Compound	Symmetry	Case	Method	Remark	Result
Y3CdF	Imma	(130) surface	ML-r²SCAN	-	surface energy 1.0 J/m2
monoclinic Rb2Sc2SnS6	C2/m	-	ML-r2SCAN+rVV10	-	formation energy -1.6 eV/atom
CuTiO3	P-1	-	ML-r2SCAN+U	-	mean electron effective mass 5 m_e
monoclinic Cu2CdSnTe3S	Cm	substitutional In on the Cd site	ML-r2SCAN+rVV10 with HSE06 band edges	further charges may be stable	transition level above valence band (+1/0) 0.7 eV
W3Au/a-ZrO2 gate stack	-	-	ML-r²SCAN	a learned potential made the glass; this method failed a lab check	effective work function 4.2 eV
monoclinic Sc3CrGe2P6Pt32(001) surface	C2/m	-	ML-RPBE	-	adsorption energy of H by RPBE -0.3 eV
orthorhombic Sr4Sn2Sb2O13	Imm2	-	ML-r²SCAN	-	estimated band gap 1.9 eV
orthorhombic CsNbN2(010) surface	Cmce	-	ML-r²SCAN	-	ionization energy 2.6 eV